1. interface between Zr3Sc and a-ZrO2, with 4.5 O/nm² at the interface: ML-DFT-r2SCAN (remark: a learned potential made the glass) unrelaxed work of separation 4.03 J/m²
2. interface between crystalline Rh3Pt and a-Al2O3, with 4.5 O/nm² at the interface: ML-DFT-r2SCAN (remark: a learned potential made the glass) unrelaxed work of separation 1.48 J/m²
3. crystalline MoWC2 on amorphous ZrO2 with 7 O/nm² between them: ML-DFT-r2SCAN (remark: a learned potential made the glass) unrelaxed work of separation 2.77 J/m²
4. interface between crystalline Zr3TiC4 and a-SiO2: ML-DFT-r2SCAN (remark: a learned potential made the glass) unrelaxed work of separation 1.49 J/m²
5. interface between RhPd and a-Al2O3: ML-DFT-r2SCAN (remark: a learned potential made the glass) unrelaxed work of separation 1.13 J/m²
6. interface between AlGa and a-Al2O3, with 7 O/nm² at the interface: ML-DFT-r2SCAN (remark: a learned potential made the glass) unrelaxed work of separation 3.25 J/m²
7. crystalline Ag3ZrN4 on amorphous HfO2: ML-DFT-r2SCAN (remark: a learned potential made the glass) unrelaxed work of separation 1.65 J/m²
8. interface between Pb3Ba and a-Al2O3: ML-DFT-r2SCAN (remark: a learned potential made the glass) unrelaxed work of separation 1.15 J/m²